Rough figures, taken from calculations and perturbed at random

{"compound": "bulk hexagonal BN", "system": "nearest-neighbour configuration of the Al_B substitutional defect and substitutional C on the N site", "method": "approximate HSE06", "binding energy with pair and constituents neutral [eV]": -0.3}
{"compound": "zircon, ZrSiO4", "system": "nearest-neighbour configuration of P at a site normally held by Si and the V_Zr defect", "method": "approximate HSE06", "remark": "P_Si–v_Zr can rearrange into a lower defect; the host may rearrange around v_Zr(0)", "binding energy (positive if they attract) (between neutral defects) [eV]": 5.25}
{"compound": "zinc-blende GaP", "system": "S substituting for P paired with one S atom in place of a host P atom at nearest-neighbour distance", "method": "approximate HSE06", "binding energy with the Fermi level at the valence band's top [eV]": -0.27}
{"compound": "α-quartz SiO2", "system": "B substituting for Si and Sn at a site normally held by Si on neighbouring sites", "method": "approximate HSE06", "remark": "the host may rearrange around B_Si–Sn_Si(-3); B_Si–Sn_Si(-3) may not be converged", "complex binding energy with E_F at the conduction band's bottom [eV]": 0.63}
{"compound": "zinc-blende GaAs", "system": "1NN complex of one B atom in place of a host Ga atom with one Ga atom in place of a host As atom", "method": "approximate HSE06", "remark": "B_Ga–Ga_As can rearrange into a lower defect", "binding energy (positive if they attract) (Fermi level at mid-gap) [eV]": 0.43}
{"compound": "InGaZnO4", "space_group": "P2/m", "system": "Li on Zn's site next to a vacancy of Zn, an ordered alloy", "method": "approximate HSE06", "complex binding energy for total charge -2 [eV]": 0.35}
{"compound": "monoclinic HfO2", "space_group": "P21/c", "system": "O at an interstitial site directly beside a single Si atom replacing Hf", "method": "approximate HSE06", "fixed-charge binding energy (q = +2) [eV]": 1.07}
{"compound": "fluorite CaF2", "system": "La on Ca's site next to La on Ca's site", "method": "approximate HSE06", "binding energy of the complex formed via La_Ca(0) + La_Ca(+1) → La_Ca–La_Ca(+1) [eV]": 0.14}
{"compound": "zinc-blende InP", "system": "first-neighbour pair formed by a vacancy left by a missing P atom and O occupying one P site", "method": "approximate HSE06", "remark": "the host may rearrange around O_P–v_P(+2)", "Fermi-level-dependent binding energy at the valence band's top [eV]": -0.37}
{"compound": "wurtzite GaN", "system": "substitutional Mg on the Ga sublattice beside substitutional B on the Ga sublattice", "method": "approximate HSE06", "stabilization energy of the pair in B_Ga(0) + Mg_Ga(0) → B_Ga–Mg_Ga(0) [eV]": 0.56}
{"compound": "monoclinic ZrO2", "space_group": "P21/c", "system": "La_Zr-N_O complex", "method": "approximate HSE06", "reaction energy gain for La_Zr(-1) + N_O(+2) → La_Zr–N_O(+1) [eV]": 1.04}
{"compound": "wurtzite ZnO", "system": "complex of N replacing an O atom and Na at a Zn site", "method": "approximate HSE06", "remark": "N_O–Na_Zn(+4) may not be converged; the host may rearrange around N_O(+3); a level of Na_Zn may be missing", "binding energy (positive if they attract) (Fermi level at the valence band's top) [eV]": 3.14}
{"compound": "4H-SiC", "space_group": "P63mc", "system": "F on C's site next to Ge on Si's site", "method": "approximate HSE06", "binding energy (positive if they attract) (Fermi level at mid-gap) [eV]": 0.27}
{"compound": "alpha-Al2O3", "system": "Si at an Al site next to Zn substituting for Al", "method": "approximate HSE06", "binding energy (Fermi level at mid-gap) [eV]": 0.67}
{"compound": "beta-Ga2O3", "space_group": "C2/m", "system": "Ge_Ga-Si_Ga pair", "method": "approximate HSE06", "complex binding energy, Ge_Ga(+1) + Si_Ga(+1) → Ge_Ga–Si_Ga(+2) [eV]": -0.13}
{"compound": "wurtzite AlN", "system": "Ge_Al-V_N complex", "method": "approximate HSE06", "stabilization energy of the pair in Ge_Al(+1) + v_N(-1) → Ge_Al–v_N(0) [eV]": 3.1}